Machine-learning estimates, not calculations

## Fm-3m Ir(111) on P-3m1 AgScSe2(10-12)
ML-predicted r2SCAN+rVV10 results
remark: this method failed a lab check: work of separation
interface separation energy: 1.87 J m⁻²